Y4SiAsS2 (P2/m) | ML-r2SCAN | predicted energy band gap 0.00 eV
ScCo2CP (Cmcm) | ML-r2SCAN | predicted energy band gap 0.00 eV
MgO6H12Np8 (P-1) | ML-r2SCAN+rVV10 | predicted energy band gap 0.17 eV
Ni4TcMn (Pmmn) | ML-r2SCAN | predicted energy band gap 0.00 eV
CaYPtCu (I-4m2) | ML-r2SCAN | predicted energy band gap 0.00 eV
Li3YSi8 (P-3m1) | ML-r2SCAN | predicted energy band gap 0.00 eV
Al4B6O15 (Ima2) | ML-TASK | predicted energy band gap 7.34 eV
ordered Ru3Sr0.75Ca0.25 (P4_2/mmc) | ML-r2SCAN | predicted energy band gap 0.00 eV